| compound | space group | case | theory | remark | result |
|---|---|---|---|---|---|
| NbAgGeMo3O8 | C2/c | - | ML-DFT-r2SCAN | - | total (electronic + ionic) dielectric constant 18.9 |
| SrLaZn4Ir3Ru2 | P-4m2 | - | ML-DFT-r2SCAN | - | bulk modulus 124 GPa |
| BaMgAs4F10 | P21 | at 300 K | ML-DFT-r2SCAN | - | κ$_L$ (isotopically pure) 0.65 W/m-K |
| LaSi$_2$ on an AlGaN$_2$(0001) substrate | - | - | ML-r²SCAN with HSE06 band edges | this method failed a lab check | n-type barrier height 0.81 eV |